A fitted model's guesses for known or invented materials (not calculations).

VPO4·H2O in C2/c
functional: ML-hybrid DFT (HSE06)
predicted band-gap energy: 3.4 eV

As3FeK2Mg2Na in P1, No. 1
functional: ML-hybrid DFT (HSE06)
predicted band-gap energy: 1.5 eV

AcPr2VO6 (actinium praseodymium vanadium oxide) in F222, No. 22
functional: ML-hybrid DFT (HSE06)
remark: 4f levels left out
predicted band-gap energy: 2.8 eV

BaBi2HfO14Si4 in Cc, No. 9
functional: ML-hybrid DFT (HSE06)
predicted band-gap energy: 5.4 eV

Nb7SnAs7O37 in I41/acd
functional: ML-DD-r²SCANH with spin-orbit coupling
predicted band-gap energy: 5.3 eV

Sr3Rh3Se4 (strontium rhodium selenide) in I-43d, No. 220
functional: ML-hybrid DFT (HSE06)
predicted band-gap energy: 0.0 eV

Bi2O2S in Pnnm, No. 58
functional: ML-hybrid DFT (HSE06)
predicted band-gap energy: 1.6 eV

Ba2PtSi (barium platinum silicide) in R3m, No. 160
functional: ML-hybrid DFT (HSE06)
predicted band-gap energy: 0.0 eV

Fr2CeSe3 in C2/c
functional: ML-hybrid DFT (HSE06)
predicted band-gap energy: 1.8 eV

P2GaAl(AsO4)4 in P-1
functional: ML-hybrid DFT (HSE06)
predicted band-gap energy: 5.3 eV

Na3Li9Be6H16Br8 in Pmmm
functional: ML-hybrid DFT (HSE06)
predicted band-gap energy: 5.8 eV

Ti2SnO5 (titanium tin oxide) in P-3, No. 147
functional: an ML model of an optimally tuned hybrid with spin-orbit coupling
predicted band-gap energy: 2.8 eV